ML-r2SCAN predicts that Zr2Ga2Ir2PdRh (space group I-4m2) has an interband contribution to ε2 at 2 eV of 18.3.

ML-r2SCAN gives CaIn7 (space group Fm-3m) an interband contribution to ε2 at 2 eV of 13.3.

ML-r2SCAN gives CoRh2InRu (space group Pm) an interband contribution to ε2 at 2 eV of 30.9.

ML-r2SCAN gives Sc2Pt2Si3 (space group Cmcm) an interband contribution to ε2 at 2 eV of 20.5.

ML-r2SCAN+rVV10 gives Ta2SnSe6 (space group C2/m) an interband contribution to ε2 at 2 eV of 8.8.

ML-r2SCAN gives MoZn2Au (space group P4/mmm) an interband contribution to ε2 at 2 eV of 22.2.

ML-r2SCAN predicts that Cu12Ge4TeSe7S8 (space group P3m1) has an interband contribution to ε2 at 2 eV of 4.80.

ML-r2SCAN gives CaTb2ZrGa4Pt2 (space group R-3m) an interband contribution to ε2 at 2 eV of 19.0.